ML estimates for materials that may not exist.

ML-r²SCAN with hybrid band edges run on a-Mg0.5Ta0.5O1.5N0.17–gallium nitride interface (remark: a learned potential made the glass; this method failed a lab check) finished: electron barrier from GaN into Mg0.5Ta0.5O1.5N0.17 = 1.39 eV
ML-r²SCAN with hybrid band edges run on a-Al0.9P0.1S1.6–4H-SiC interface (remark: a learned potential made the glass; this method failed a lab check) finished: electron barrier from 4H-SiC into Al0.9P0.1S1.6 = 1.06 eV